Properties predicted by machine learning for real and hypothetical materials.

[ML-r²SCAN] Y2Al4Ru13 in R3m: saturation magnetisation μ_0M_s = 0.079 T
[ML-r²SCAN] HfAgCa6 in P4/mmm: dip reflectance = 50.2 %
[ML-r²SCAN] LaZr in P-6m2: Im ε_inter at ħω = 3 eV = 12.1
[ML-HSE] Ag2InAlTe4 in I-4, substitutional magnesium on the indium site (remark: further charges may be stable): E_CBM - E(0/−1) = 1.49 eV
[ML-r2SCAN+rVV10] HgCd2Te3 in I-4m2: κL,min = 0.310 W/mK
[ML-r2SCAN+U] InSi3O8 in P1: elastic stiffness constant C66 = 35.6 GPa
[ML-r2SCAN+U] TlMg2OsO6 in Cm: P-wave velocity VP = 5.39 km/s
[ML-r²SCAN] BeTiN2 in P63/mmc: maximum polar-mode LO frequency ωLO = 909 cm^-1